Machine-learning estimates, not calculations

1. film of rhombohedral Sb(0001) on body-centered cubic W(110): surrogate r²SCAN+rVV10 ideal work of separation 1.9 J/m2
2. film of orthorhombic Y3Ge5(010) on trigonal SiTe2(10-10): surrogate r²SCAN+rVV10 ideal work of separation 1.3 J/m2